Crystal; Symmetry; System; Theory; Remark; Result
YPt2Al5; Immm; -; ML-r²SCAN; -; K0 117 GPa
amorphous bismuth-nickel-phosphorus (60 at.% Bi, 19 at.% Ni and 21 at.% P); -; -; ML-r²SCAN; a learned potential made the glass; mass per unit volume 8.3 g/cm³
monoclinic ScHf3Ni4; Pm; -; ML-r²SCAN; -; predicted Eg 0.0 eV
amorphous Sr-Ta-Si-Ti-O (cation ratio Sr:Ta:Si:Ti = 37:34:15:14); -; -; ML-HSE06; a learned potential made the glass; predicted band gap including tail states 4.7 eV
ErNi4Pt; F-43m; (100) surface; ML-r²SCAN; -; surface energy γ 2.1 J/m2
ZnSe0.625Te0.375/In0.5Al0.4375Ga0.0625As on AlAs(001); -; -; ML-HSE06 + spin-orbit coupling; this method failed a lab check; conduction band lineup (second layer measured from the first layer) -0.3 eV
monoclinic B5H6N2O4; C2/c; -; ML-r²SCAN+rVV10; -; mh* 6 m0
P42/mnm MnF2(101) on I-42d CuBSe2(110); -; -; ML-r²SCAN+rVV10; this method failed a lab check; interface separation energy 0.5 J/m2
K2Am2O7; Imma; -; ML-r²SCAN; -; E_form -2.2 eV atom⁻¹
YH2 on N-terminated diamond(111); -; -; ML-r²SCAN; -; interfacial energy 3.5 J/m2
hexagonal W2SiAs; P-6m2; -; ML-r²SCAN; -; K0 225 GPa
Pm-3m MgPd(100) on F-43m AlSb(110), fit 2; -; -; ML-r²SCAN+rVV10 with HSE06 band edges; this method failed a lab check; n-SBH 1.0 eV
orthorhombic TiZn(BO3)2; Ama2; -; ML-r²SCAN+U; -; elastic shear modulus 62 GPa
monoclinic Si2CO2; P21; -; ML-GW (G0W0@r²SCAN); -; predicted Eg 6.3 eV
monoclinic Mn(H2SO4)2(HSO4)2; P21/c; -; ML-r²SCAN+U+rVV10 and HSE06; -; clamped-ion dielectric permittivity ε(∞) 2.3
ZnAl(ScO3)F2; P-62c; interstitial H, in the growth that favours it most; ML-r²SCAN with HSE06 band edges; further charges may be stable; formation energy (EF = Eg/2) 1.0 eV
tetragonal GeSn8; I41/amd; neutral tin vacancy, Sn-rich chemical potentials; ML-r²SCAN; -; energy of formation 1.2 eV
triclinic KSrP; P-1; -; ML-r²SCAN+rVV10; -; predicted Eg 1.4 eV
H4Si3O4; I-42d; -; ML-r²SCAN; without LO-TO splitting; highest Γ-point phonon frequency 2202 1/cm
Ca3Ti gate on a-ZrO2; -; -; ML-r²SCAN; "a learned potential made the glass; this method failed a lab check"; effective workfunction Φ_eff 3.6 eV
amorphous Si46Mg35Zr19 oxynitride with 20% N; -; -; ML-r²SCAN+rVV10; a learned potential made the glass; mass per unit volume 3.4 g/cm³
amorphous germanium-silicon-antimony-tellurium-selenium (23 at.% Ge, 2 at.% Si, 4 at.% Sb, 10 at.% Te and 61 at.% Se); -; -; ML-r²SCAN+D3; a learned potential made the glass; ΔEf -0.1 eV atom⁻¹
KNa2Cr4Se8; R-3m; -; ML-r²SCAN; -; E_form -1.0 eV atom⁻¹
amorphous silicon-tellurium-selenium (12 at.% Si, 14 at.% Te and 74 at.% Se); -; -; ML-r²SCAN+D3; a learned potential made the glass; ΔEf -0.1 eV atom⁻¹